Output of a DFT surrogate for possibly hypothetical materials (not calculations).

Crystal; Space group; System; Theory; 90% thermal conductivity accumulation frequency [1/cm]
tetragonal Ga2S3 (digallium trisulfide); I4_1/amd, no. 141; T = 300 K; ML-DFT-r2SCAN; 102
hexagonal CaPdTe; P6_3/mmc, no. 194; T = 300 K; ML-DFT-r2SCAN; 113
cubic Ba4Cs3InO9; Pm-3n, no. 223; T = 300 K; ML-DFT-r2SCAN; 182
monoclinic PrScAg4Te5; C2/c, no. 15; T = 300 K; ML-r²SCAN+rVV10; 89
rhombohedral Ac2FeAlO6; R32, no. 155; T = 300 K; ML-r²SCAN+U; 355
orthorhombic ZnP2 (zinc diphosphide); Cmce, no. 64; T = 300 K; ML-DFT-r2SCAN; 111
monoclinic HfF4 (hafnium fluoride); P2_1/c, no. 14; T = 300 K; ML-DFT-r2SCAN; 171
FeIn2Se3S; P21/m; at 300 K; ML-r²SCAN+rVV10; 78
rhombohedral Ca2NF (calcium nitride fluoride); R-3m, no. 166; T = 300 K; ML-DFT-r2SCAN; 303
trigonal YFeTeO6; P-31c, no. 163; T = 300 K; ML-r²SCAN+U; 177
trigonal Na4SrHf5Ti2O17; P-3m1, no. 164; T = 300 K; ML-DFT-r2SCAN; 326
trigonal C7H16N2O9; P-3, no. 147; T = 300 K; ML-DFT-r2SCAN; 162